These calculated values have been blurred a little, so none is exact.

Approximate r2SCAN predicts the segregation energy at the deepest site for S in Au at 600 K to be -0.84 eV.
Approximate HSE06 puts the binding energy (positive if they attract) (between neutral defects) for interstitial hydrogen complexed with beryllium on a lattice site in C (Fd-3m, No. 227) at 4.1 eV.
Within approximate dielectric-dependent hybrid + spin-orbit coupling, the electron barrier from the first layer into the second for the KTaO3/Ba0.5Sr0.5Zr0.5Sn0.5O3 heterojunction, (001) orientation, at the in-plane lattice constant of PrScO3 (remark: this method failed a lab check: barrier for electrons) comes to 2.8 eV.
For the boron–vacancy pair in diamond (C), the binding energy (positive if they attract) (between neutral defects) at the approximate HSE06 level of theory is about 3.20 eV.
Evaluating the migration barrier (in all three dimensions) for migration of the gold interstitial in corundum Al2O3 (charge state +1) with approximate HSE06 gives 1.4 eV.
The value we adopt for the approximate r2SCAN migration barrier (in all three dimensions) of diffusion of ruthenium-site tantalum via ruthenium vacancies in hcp Ru is 2.07 eV.
Q: What is the approximate HSE06 binding energy (positive if they attract) (Fermi level at the valence band's top) for a sulfur-site vacancy complexed with a substitutional tantalum impurity at the tungsten site in 2H-S2W? A: about -0.14 eV.
Approximate HSE06 | the AlN/GaN(0001) heterojunction with an interfacial As_N defect (2.85×10¹⁴ per cm²) | segregation energy (from the interior of GaN) | about 0.0 eV
Modelling Pt (111) bonded to HfO2 (101) (tetragonal zirconia type) (remark: this method failed a lab check: a work of adhesion's change between two substrates) with approximate r2SCAN+rVV10, one finds that the work of separation is 1.19 J/m².
Result for the P-for-Si substitution in layer 1 of a-Ti0.33(Si,Ge)0.67/Si0.5Ge0.5 interface sample 2 (site 1, NN: 2 Ge + 2 Si), approximate r2SCAN (VASP, unrelaxed) level, segregation energy from the bulk: about -1.0 eV.
The entry for migration of the nitrogen interstitial in monoclinic O2Zr (charge state -3) (remark: The r2SCAN search in 96 sites also met a path whose top is at only about 1.2 eV) records the approximate HSE06 migration barrier (within the (1 0 0) plane) as 2.49 eV.
Evaluating the shift of the electron barrier for the Sn-on-Si defect in atomic layer 3 (site 3, next to 4 Si atoms) of the Si/amorphous Mo0.33Si0.67 junction, sample 2 with approximate r2SCAN (VASP, unrelaxed) gives about 0.17 eV.
